compound & symmetry & system & functional & remark & result \\
\hline
Ti4W2BiSb & P-6m2 & - & ML-DFT (r2SCAN) & - & plasma frequency 3.1 eV \\
Y(0001) on VB(101) (CrB structure) & - & - & ML-r2SCAN+rVV10 & this method failed a lab check & work of separation 3.4 J/m² \\
film of HfRu on Al₂O₃, with 7 O/nm² at the interface & - & - & ML-DFT (r2SCAN) & a learned potential made the glass; this method failed a lab check & effective work function 4.3 eV \\
ZnF₂(100)/AlAs(100) interface, coincidence cell 2 & - & - & ML-r2SCAN+rVV10 with HSE06 band edges & - & valence offset (film less substrate) -4.6 eV \\
Sb3 Sn1 Zr2 & P-4m2 & (112)-oriented surface & ML-DFT (r2SCAN) & - & work function 4.4 eV \\
As2 Ba1 Hg1 Zn1 & P2/m & - & ML-hybrid DFT (HSE06) & - & predicted band gap 0.4 eV \\
amorphous Ti₀.₆₂Ta₀.₃₈O₂.₁₉ & - & - & ML-r2SCAN with HSE06's shift & a learned potential made the glass; this method failed a lab check & predicted Tauc gap 4.2 eV \\
Ge11 Mg3 Pt4 & Ibam & - & ML-DFT (r2SCAN) & - & resistivity at 300 K 80 μΩ cm \\
As4 Si2 Sr3 & C2/c & substitutional O on the As site (O_As), in the growth limit that most favours this defect & ML-r2SCAN+rVV10 with HSE06 band edges & further charges may be stable & formation energy with Fermi level in mid gap 1.5 eV \\
La1 O5 Sc1 Sr2 & P1 & - & ML-DFT (r2SCAN) & - & static permittivity 23 \\
La4N2S2Se & C2/m & - & ML-r2SCAN+rVV10 & - & mean electron mass 1.0 electron masses \\
amorphous Hf55Sn21Al20La4 oxide & - & - & ML-DFT (r2SCAN) & a learned potential made the glass & static dielectric constant 16 \\
Al2 Ga1 N5 Sn1 Zn1 & P2₁ & (10-1)-oriented surface & ML-DFT (r2SCAN) & - & surface energy 1.9 J/m² \\
In₀.₃₇₅Al₀.₆₂₅N/In₀.₂₅Ga₀.₇₅N, coherently strained to (0001)-oriented GaN & - & - & ML-HSE06 + spin-orbit coupling & this method failed a lab check & hole barrier from the first layer into the second -0.2 eV \\
Ba2 Bi1 Co1 O5 & P2₁/c & - & ML-r2SCAN+U & without LO-TO splitting & top optical phonon 673 cm⁻¹ \\
Mn1 Pd1 Pt1 Y1 & F-43m & - & ML-DFT (r2SCAN) & - & plasma frequency 5.8 eV \\